About these data: all values are estimated by a machine-learned model of the named method and are neither calculated nor measured. Some random noise has been added.

Note on a single Cu interstitial trapped by the vacancy-dopant cluster Ga3V in germanium: trapping energy (energy released when the neutral cluster binds one more neutral interstitial) with estimated HSE06 is 2.9 eV.
For the binding energy (separated minus paired, all defects neutral) of Cu substituting for Si directly beside an extra Fe atom between lattice sites in Si (Fd-3m), estimated HSE06 yields 1.6 eV.
For a complex of one vacancy and two Zn and one Be on adjoining lattice sites in germanium (remark: all defects neutral), the total binding energy at the estimated HSE06 level of theory is 2.50 eV.
For reference, the estimated HSE06 stepwise interstitial binding energy for the complex formed when Cr at an interstitial site joins the vacancy-dopant cluster As2V in silicon (remark: all defects neutral) is 2.29 eV.
